Machine-learning estimates, not calculations

formula, functional, remark, work of separation [J/m²]
film of β′-NbRu(101) on trigonal Co2AlSi2(11-20), ML-estimated r2SCAN+rVV10, -, 4.16
film of hexagonal LiPd(10-10) on anti-ThCr2Si2-type Gd2BiO2(001), ML-estimated r2SCAN+rVV10, -, 2.69
film of orthorhombic Hf3AlN(001) on trigonal CaCd2As2(0001), ML-estimated r2SCAN+rVV10, this method failed a lab check: work of separation, 1.67
film of orthorhombic TiGe2(111) on fcc Co(110), ML-estimated r2SCAN+rVV10, -, 3.63
Pm-3m ScRh3(111) on P6/mmm YB2(10-11), ML-estimated r2SCAN+rVV10, -, 3.63
Pm-3m VRh3(100) on Fm-3m Ag(100), ML-estimated r2SCAN+rVV10, -, 3.24
film of tetragonal PaAs2(001) on half-Heusler ZrCoBi(100), ML-estimated r2SCAN+rVV10, this method failed a lab check: work of separation, 1.96
CuAu(101) bonded to TiSi-terminated Ti5Si3(10−11), ML-estimated r2SCAN+rVV10, "this method has passed no lab check, and failed one on pairs that react", 3.16
film of hexagonal Ta4AlC3(0001) on hexagonal NbSi2(10-10), ML-estimated r2SCAN+rVV10, -, 4.07
film of fcc Au(111) on hexagonal MoN(11-20), ML-estimated r2SCAN+rVV10, -, 2.34
P4/mmm FePt(001) on Pm-3m K3OI(100), ML-estimated r2SCAN+rVV10, this method failed a lab check: work of separation, 1.36
film of hexagonal WN(10-10) on cubic LaPd3(100), ML-estimated r2SCAN+rVV10, -, 2.56
film of rhombohedral HgIn(01-12) on orthorhombic PtSi(100), ML-estimated r2SCAN+rVV10, -, 1.94
film of cubic HfRu(110) on orthorhombic YSi(010), ML-estimated r2SCAN+rVV10, -, 2.3
film of NaCl-type NdTe(100) on zinc-blende ZnTe(110), ML-estimated r2SCAN+rVV10, this method failed a lab check: work of separation, 0.56
P-62m Pd2Ge(10-10) on Fddd TiSi2(010), ML-estimated r2SCAN+rVV10, -, 3.04
film of orthorhombic ScGe2(010) on cubic NbN(100), ML-estimated r2SCAN+rVV10, -, 2.04
film of face-centered cubic Ag(111) on tetragonal ZrAl3(001), ML-estimated r2SCAN+rVV10, -, 2.32
film of MoSi2-type TaNi2(112) on orthorhombic Pd7Se4(010), ML-estimated r2SCAN+rVV10, -, 4.18
film of tetragonal Nb5Se4(110) on tetragonal PdHg(110), ML-estimated r2SCAN+rVV10, -, 1.17
film of B2 VTc(100) on cubic CdF2(110), ML-estimated r2SCAN+rVV10, this method failed a lab check: work of separation, 2.44
Fm-3m Cu(111) on Fm-3m Cs2SnCl6(111), ML-estimated r2SCAN+rVV10, this method failed a lab check: work of separation, 0.65
film of fcc Pt(111) on NaCl-type HoAs(100), ML-estimated r2SCAN+rVV10, -, 2.91
film of cubic HfN(100) on orthorhombic Y4C5(010), ML-estimated r2SCAN+rVV10, -, 2.47
film of tetragonal Fe2B(101) on orthorhombic Ru5Si3(010), ML-estimated r2SCAN+rVV10, -, 4.51
Fm-3m ThO2(110) on I4mm Pb2ZrTiO6(100) [perovskite (110)], ML-estimated r2SCAN+rVV10, -, 1.55
P6422 TaSi2(10-10) on P63/mmc WS2(0001), ML-estimated r2SCAN+rVV10, this method failed a lab check: work of separation, 0.86
film of rock-salt TbAs(100) on orthorhombic Ir2Si(001), ML-estimated r2SCAN+rVV10, -, 2.41
film of D03 LaMg3(100) on cubic ScPt3(100), ML-estimated r2SCAN+rVV10, -, 3.65
Ga(010) bonded to Nb2C(0001), ML-estimated r2SCAN+rVV10, "this method has passed no lab check, and failed one on pairs that react", 3.81
film of tetragonal WSi2(101) on CrB-type NiB(010), ML-estimated r2SCAN+rVV10, -, 3.08
film of monoclinic Cu2SiSe3(010) on monoclinic Cu2GeS3(010), ML-estimated r2SCAN+rVV10, -, 1.13